Compound; Space group; Method; Transport spin polarisation [%]
Sr6Cr2CoO12; C2/m; ML-r2SCAN+U; 100
InIrPt; Imma; ML-DFT (r2SCAN); 10
Yb2Co7; Fmmm; ML-DFT (r2SCAN); 70
NbCu4Si2; P4_2/mnm; ML-DFT (r2SCAN); 2
Ru3La2; Pm; ML-DFT (r2SCAN); 6
ScNi3Au20; F-43m; ML-DFT (r2SCAN); 16
Ta2FeGe6; Immm; ML-DFT (r2SCAN); 7
MgCo3; R-3m; ML-DFT (r2SCAN); 69
Sr3NiPd; C2/m; ML-DFT (r2SCAN); 0
La8Hf3TiCo36; Immm; ML-DFT (r2SCAN); 52
FeNi4Pt3Rh4; F-43m; ML-DFT (r2SCAN); 30
CoNiHf3; P2_1/m; ML-DFT (r2SCAN); 4